Approximate values from a learned model for real and hypothetical materials (not first-principles results):

ML-r2SCAN+rVV10 run on Rh(100)/single-layer MoSe2 junction finished: unrelaxed work of adhesion = 1.55 J/m^2
ML-r2SCAN+rVV10 run on TaC(100)/single-layer arsenene junction finished: unrelaxed work of adhesion = 0.93 J/m^2
ML-r2SCAN+rVV10 run on Cd(10-10)/single-layer PtTe2 junction finished: unrelaxed work of adhesion = 0.52 J/m^2
ML-r2SCAN+rVV10 run on ZrSiTe/single-layer GaTe junction finished: unrelaxed work of adhesion = 0.24 J/m^2
ML-r2SCAN+rVV10 run on Au(100)/single-layer WSSe (S side down) junction finished: unrelaxed work of adhesion = 0.69 J/m^2
ML-r2SCAN+rVV10 run on Ti3C2Cl2/single-layer ZrS3 junction finished: unrelaxed work of adhesion = 0.27 J/m^2
ML-r2SCAN+rVV10 run on AuAl2(111)/single-layer GaTe junction finished: unrelaxed work of adhesion = 0.44 J/m^2
ML-r2SCAN+rVV10 run on TiN(110)/single-layer WSSe (Se side down) junction finished: unrelaxed work of adhesion = 0.95 J/m^2
ML-r2SCAN+rVV10 run on Pd(100)/single-layer GeS junction finished: unrelaxed work of adhesion = 2.96 J/m^2
ML-r2SCAN+rVV10 run on VTe2/single-layer PdSe2 junction finished: unrelaxed work of adhesion = 0.27 J/m^2
ML-r2SCAN+rVV10 run on Ir(100)/single-layer phosphorene junction finished: unrelaxed work of adhesion = 4.62 J/m^2
ML-r2SCAN+rVV10 run on NbN(100)/single-layer WSe2 junction finished: unrelaxed work of adhesion = 0.89 J/m^2
ML-r2SCAN+rVV10 run on TiS2/single-layer WSi2N4 junction finished: unrelaxed work of adhesion = 0.30 J/m^2
ML-r2SCAN+rVV10 run on monolayer HfS2 on HfTe2 finished: unrelaxed work of adhesion = 0.22 J/m^2
ML-r2SCAN+rVV10 run on monolayer BiOBr on Rh(100) finished: unrelaxed work of adhesion = 0.76 J/m^2
ML-r2SCAN+rVV10 run on monolayer SnO on VTe2 finished: unrelaxed work of adhesion = 0.23 J/m^2
ML-r2SCAN+rVV10 run on In(101)/single-layer WS2 junction finished: unrelaxed work of adhesion = 0.40 J/m^2
ML-r2SCAN+rVV10 run on ZrC(100)/single-layer BiOBr junction finished: unrelaxed work of adhesion = 0.38 J/m^2
ML-r2SCAN+rVV10 run on Bi(0001)/single-layer TiS3 junction finished: unrelaxed work of adhesion = 0.35 J/m^2
ML-r2SCAN+rVV10 run on PdTe2/single-layer SnS junction finished: unrelaxed work of adhesion = 0.39 J/m^2
ML-r2SCAN+rVV10 run on ZrN(100)/single-layer Sb2Te3 junction finished: unrelaxed work of adhesion = 1.27 J/m^2
ML-r2SCAN+rVV10 run on Ni(100)/single-layer GeS junction finished: unrelaxed work of adhesion = 3.51 J/m^2
ML-r2SCAN+rVV10 run on Au(110)/single-layer BiOBr junction finished: unrelaxed work of adhesion = 0.45 J/m^2
ML-r2SCAN+rVV10 run on HfTe2/single-layer ZrS3 junction finished: unrelaxed work of adhesion = 0.26 J/m^2
ML-r2SCAN+rVV10 run on Ti(0001)/single-layer SnS2 junction finished: unrelaxed work of adhesion = 8.71 J/m^2
ML-r2SCAN+rVV10 run on Sn(100)/single-layer MoSSe (S side down) junction finished: unrelaxed work of adhesion = 0.44 J/m^2
ML-r2SCAN+rVV10 run on ZrSiTe/single-layer GaS junction finished: unrelaxed work of adhesion = 0.24 J/m^2
ML-r2SCAN+rVV10 run on Sn(100)/single-layer GaTe junction finished: unrelaxed work of adhesion = 0.32 J/m^2
ML-r2SCAN+rVV10 run on Ti3C2Cl2/single-layer ZrSe3 junction finished: unrelaxed work of adhesion = 0.29 J/m^2
ML-r2SCAN+rVV10 run on monolayer MoSi2N4 on Ag(100) finished: unrelaxed work of adhesion = 0.43 J/m^2
ML-r2SCAN+rVV10 run on monolayer WS2 on NbS2 finished: unrelaxed work of adhesion = 0.32 J/m^2
ML-r2SCAN+rVV10 run on Zn(10-10)/single-layer InSe junction finished: unrelaxed work of adhesion = 0.33 J/m^2